However they are worded, all statements below give machine-learned estimates of the named method's results, not calculations or measurements. Some random noise has been added.

We consider the Gd₃Si₅/Ge(111) interface with the Na interstitial (remark: an idealized interface), for which the ML-predicted r2SCAN segregation energy is about 0.15 eV.
System: α-MoB-structured MoB(112) coated with Ag(111), with 8.7 atoms/nm² of S at the boundary (remark: this method has passed no lab check, and failed one on pairs that react); functional: ML-predicted r2SCAN+rVV10; work of adhesion (energy per area to part the interface into relaxed surfaces, leaving the impurity where the energy is lower): 1.0 J/m2.
Applied to a layer of Tl(0001) on a substrate of aluminium diboride-structured MgB₂(101̄1) with Mg at 0.88 monolayer coverage sandwiched between them (remark: not checked against measurements), ML-predicted r2SCAN gives the relaxed separation energy per unit area as 1.0 J/m2.
Applied to an interstitial Cr atom at the boundary between Si(001) and a film of Hf₅Ge₃ (Mn5Si3 type) (remark: an idealized interface), ML-predicted r2SCAN gives the interface segregation energy as about -2.6 eV.
The table lists the ML-predicted HSE06 interstitial binding energy (relative to the existing neutral cluster and a distant neutral interstitial, positive if bound) for an interstitial Hf atom added to a vacant site bordered by three Sn in substitutional positions in Ge as 2.28 eV.
Modelling the Na_i-Ni_i complex in rutile titanium(IV) oxide (P42/mnm) with ML-predicted HSE06, one finds that the binding energy of the complex for neutral pair from neutral constituents (positive means attraction) is 0.5 eV.
We consider the Sn(100)/zircon-structured ZrSiO₄(101) boundary decorated with N at 1/2 monolayer coverage (remark: not checked against measurements), for which the ML-predicted r2SCAN relaxed work of adhesion is about 1.2 J/m2.
The short answer is that the ML-predicted r2SCAN segregation energy (best interface site versus semiconductor bulk, negative values favour pile-up) for substitutional Zn on the Si site at the buried interface of PtSi-covered SiGe(110) (remark: an idealized interface) is -0.67 eV.
